Crystal  Space group  Case  Functional  Remark  Result
AgNbO3/PbHfO3 heterojunction, strained to La0.5Bi0.5LuO3 (001)  -  -  an ML model of a dielectric-dependent hybrid+SOC  this method failed a lab check  electron barrier from AgNbO3 into PbHfO3 1.17 eV
rhombohedral ScTa2C2  R-3m  (01-18)-oriented surface  ML-r²SCAN+rVV10  -  surface energy 2.62 J m-2
NaCaPt4  F-43m  -  ML-r2SCAN  -  formation energy -0.75 eV per atom
LaFeCl4  I41/amd  -  ML-HSE06  -  estimated band-gap energy 1.60 eV
tetragonal Ca8Sc5S  I-4  -  ML-r²SCAN+rVV10  -  formation energy -0.19 eV per atom
tetragonal Zr5Rh4Cu  P4/mmm  (001)-oriented surface  ML-r2SCAN  -  E_vac − E_F 4.23 eV
monoclinic Al2WF5  C2/m  -  ML-r²SCAN+U+rVV10  -  estimated band-gap energy 1.57 eV
rhombohedral CuGeSePd  R3m  -  ML-r2SCAN  without LO-TO splitting  maximum zone-center phonon frequency (no LO-TO splitting) 238 cm⁻¹
tetragonal CaBe2Al2N4  P4/m  vacancy on the Be sublattice, in the growth that favours it most  ML-r²SCAN with HSE06 band edges  further charges may be stable  formation energy for E_F in the middle of the band gap 2.38 eV
CuMgTi2O6  P-1  -  ML-HSE06  -  optical dielectric constant 4.37
Cu2HgSiTe2S2  C2  N on Si's site, in the growth that favours it most  ML-r²SCAN with HSE06 band edges  further charges may be stable  formation energy for E_F in the middle of the band gap 4.04 eV
a-(BaO)0.432(SiO2)0.389(Al2O3)0.081(ZrO2)0.097  -  -  ML-r²SCAN+rVV10  a learned potential made the glass  energy of formation ΔE_f -3.26 eV per atom